Machine-learning estimates, not calculations

Crystal	Symmetry	System	Functional	Remark	Result
wurtzite GaN	P63mc	Ca_Ga-N_i complex	ML-predicted HSE06	shallow levels aren't counted	ε(+2/+1) − E_V 0.87 eV
baddeleyite-type HfO2	-	interstitial Mn next to a N_i interstitial	estimated HSE06	shallow levels aren't counted	-1/-2 thermodynamic level (from VBM) 3.66 eV
ZB InP	-	interstitial C beside a Sn_In substitution	ML-HSE06	shallow levels aren't counted	transition level above valence band (+2/+1) 0.16 eV
3C-SiC	F-43m	Al on C's site next to interstitial N	estimated HSE06	shallow levels aren't counted	position of the +1/0 level above the VBM 1.11 eV
MgO	Fm-3m	Ti occupying one Mg site adjacent to Be at a site normally held by Mg	ML-estimated HSE06	shallow levels aren't counted	transition level above valence band (+1/0) 4.8 eV
bulk hexagonal BN	-	Ga on B's site next to Mg on B's site	ML-predicted HSE06	shallow levels aren't counted	+1/0 level relative to the VBM 1.29 eV
α-quartz SiO2	-	P_Si substitutional defect adjacent to the K_i defect	estimated HSE06	shallow levels aren't counted	position of the +2/0 level above the VBM 4.36 eV